These calculated values have been blurred a little, so none is exact.

As for V$_\text{Zn}$-mediated Na$_\text{Zn}$ diffusion in ZnO (3- charge state) (remark: The guest and the vacancy have formal charges of one sign, so they may repel, and be kept together only by the definition), the ΔE$_{m}$ for migration in the (0 0 1) plane with approximate r²SCAN comes out at 0.98 eV.
The approximate r²SCAN [0 1 0] migration barrier for migration of the calcium interstitial in β-Ga$_{2}$O$_{3}$ (C2/m, 2+ charge state) is about 0.80 eV.
System: migration of the argon interstitial in ZnTe (neutral charge state); functional: approximate r²SCAN; migration barrier for 3D diffusion: 0.71 eV.
Within the approximate HSE06 approximation, the [0 1 0] migration barrier for migration of the calcium interstitial in θ-Al$_{2}$O$_{3}$ (C2/m, 2+ charge state) takes the value about 0.46 eV.
Our approximate r²SCAN estimate of the migration barrier for 3D diffusion for migration of the palladium interstitial in diamond-cubic C (Fd-3m, neutral charge state) is about 3.37 eV.
The migration barrier for 3D diffusion obtained with approximate r²SCAN for V$_\text{Mg}$-mediated Sc$_\text{Mg}$ diffusion in MgO (1- charge state) is about 2.59 eV.
Question: For Mo migration by the vacancy mechanism in TaN (P-6m2, WC-type, on Ta's site, paired with a vacancy of Ta), what is the ΔE$_{m}$ for migration in the (0 0 1) plane in approximate r²SCAN? Answer: 3.2 eV.
The approximate HSE06 prediction for the migration barrier for 3D diffusion of migration of the cobalt interstitial in InP (1+ charge state, unpaired electrons: 2) (remark: The search reached its limit of time before it had tried every likely hop, so a lower path is likelier than usual) is about 0.13 eV.
